# Values estimated by a neural network for materials that may not exist (not calculations)

Crystal & Symmetry & Theory & Average electron effective mass [m0] \\
\hline
Ge$_{24}$H$_{34}$Te$_{2}$S$_{2}$ & P-1, #2 & ML-r2SCAN+rVV10 & 0.92 \\
gallium zirconium oxide Ga$_{3}$ZrO$_{6}$ & R-3, #148 & ML-r2SCAN+U & 0.94 \\
Zn$_{9}$Bi$_{6}$C$_{2}$O$_{25}$ & P2$_{1}$/c, #14 & ML-DFT (r2SCAN) & 0.94 \\
magnesium gallium titanium oxide Mg$_{8}$Ga$_{4}$TiO$_{16}$ & P-1, #2 & ML-DFT (r2SCAN) & 4.3 \\
Rb3Zn2CdAs2PS9 & P21/c & ML-r2SCAN+rVV10 & 2.58 \\
GeTa(PO4)2 & P21/m & ML-r2SCAN+U & 5.8 \\
Sr2RuO5 & I-4 & ML-DFT (r2SCAN) & 9.8 \\
C7H12F3CuNO & P-1 & ML-r2SCAN+rVV10 & 28 \\
C$_{12}$H$_{12}$ClNO$_{3}$ & P-1, #2 & ML-r2SCAN+rVV10 & 7.7 \\
Cs4Hf5O12 & P-3m1 & ML-r2SCAN+rVV10 & 0.89 \\
cesium cadmium mercury selenide Cs$_{2}$Cd$_{4}$HgSe$_{7}$ & Cc, #9 & ML-r2SCAN+rVV10 & 0.43 \\
PdInF6 & P-1 & ML-DFT (r2SCAN) & 5.8 \\
lithium beryllium cadmium phosphide Li$_{3}$Be$_{3}$CdP$_{7}$ & P-1, #2 & ML-r2SCAN+rVV10 & 0.49 \\
KFeGe2O6 & Fddd & ML-r2SCAN+U & 20.0 \\
Sr2CrO5 & Cm & ML-DFT (r2SCAN) & 11.9 \\
copper titanium tantalum oxide CuTiTaO$_{6}$ & P4$_{2}$nm, #102 & ML-r2SCAN+U & 6.2 \\